Estimated by a model fitted to DFT

MoO$_{2}$(010) [P2$_{1}$/c]/Mo$_{3}$Si(110) [Pm$\bar{3}$n] junction by surrogate r2SCAN+rVV10 => ideal work of separation (W$_{sep}$) 2.99 J m⁻²
SrMg(111) [Pm$\bar{3}$m]/YbIn(111) [Pm$\bar{3}$m] junction by surrogate r2SCAN+rVV10 => ideal work of separation (W$_{sep}$) 2.01 J m⁻²
Pd$_{16}$S$_{7}$(110) [I$\bar{4}$3m]/HfO$_{2}$(110) [Fm$\bar{3}$m] junction by surrogate r2SCAN+rVV10 (remark: this method failed a lab check: work of separation) => ideal work of separation (W$_{sep}$) 1.42 J m⁻²
Pnma IrGe(001) on Fd-3m YPt2(100) by surrogate r2SCAN+rVV10 => ideal work of separation (W$_{sep}$) 3.39 J m⁻²